These calculated values have been blurred a little, so none is exact

According to approximate HSE06, the Ge–N complex (Ge_Ga–N_i) in GaN has a binding energy of the complex (EF at the CBM, energy cost of separating the pair) of 1.11 eV.
According to approximate HSE06, the Hf–F complex (Hf_In–F_i) in InGaZnO4 in P2/m (an ordered alloy) (remark: Hf_In–F_i(+2) can rearrange into a lower defect; Hf_In–F_i can rearrange into a lower defect; F_i(+1) can rearrange into a lower defect; F_i can rearrange into a lower defect) has a binding energy of the complex ((Hf_In–F_i) (q = +2) from Hf_In (q = +1) + F_i (q = +1), energy cost of separating the pair) of -0.14 eV.
At the approximate HSE06 level, the Mg–H complex (Mg_Ga–H_i) in GaP shows a binding energy of the complex (EF at the VBM, energy cost of separating the pair) of 0.61 eV.
At the approximate HSE06 level, the N–Y complex (N_O–Y_Ge) in alpha-quartz GeO2 in P3121 (remark: N_O–Y_Ge can rearrange into a lower defect; Y_Ge can rearrange into a lower defect) shows a binding energy of the complex ((N_O–Y_Ge) (q = -2) from N_O (q = -1) + Y_Ge (q = -1), energy cost of separating the pair) of -0.36 eV.
At the approximate HSE06 level, the Nb–Sc complex (Nb_Zr–Sc_Zr) in m-ZrO2 shows a binding energy of the complex ((Nb_Zr–Sc_Zr) (q = -2) from Nb_Zr (q = -1) + Sc_Zr (q = -1), energy cost of separating the pair) of 0.2 eV.
At the approximate HSE06 level, C migration by the vacancy mechanism in MgO in Fm-3m (rock-salt, on O's site, paired with a vacancy of O, charge 0, unpaired electrons: 2) (remark: If the spin changes on the way, to 0 unpaired electrons, the barrier in r2SCAN could be as low as 3.45 eV; If the spin changes on the way, to 0 unpaired electrons, the barrier in HSE06 could be as low as 3.22 eV) shows a barrier to long-range migration in three dimensions of 4.55 eV.
According to approximate HSE06, the N–S complex (N_Si–S_Si) in Si has a binding energy of the complex (neutral pair from neutral constituents, energy cost of separating the pair) of 2.7 eV.
At the approximate r²SCAN level, migration of the He interstitial in AlAs (neutral) shows a barrier to long-range migration in three dimensions of 0.82 eV.
According to approximate HSE06, Ge on Si's site next to P on Si's site in beta-Si3N4 in P63/m has a binding energy of the complex ((Ge_Si–P_Si) (q = +1) from Ge_Si (q = 0) + P_Si (q = +1), energy cost of separating the pair) of -0.2 eV.
At the approximate r²SCAN level, migration of the Zr interstitial in θ-Al2O3 (+4 charge state) (remark: r2SCAN's barrier changed by +0.51 eV from the smaller supercell to the larger, so it may not be converged in the cell's size; In r2SCAN a form with the displaced host atom further from the guest, or the host further rearranged, lies up to 0.3 eV below the lowest compact form) shows an Em along [0 1 0] of 2.08 eV.
At the approximate HSE06 level, migration of the Al interstitial in ordered zinc-blende InGaAs2 (+3 charge state) shows a migration barrier within the (0 0 1) plane of 1.35 eV.
At the approximate HSE06 level, the Ba–Ca complex (Ba_Hf–Ca_Hf) in m-HfO2 (remark: the host may rearrange around Ba_Hf–Ca_Hf(0); the host may rearrange around Ba_Hf–Ca_Hf(-2)) shows a transition level ε(0/-2) measured from the VBM of 1.41 eV.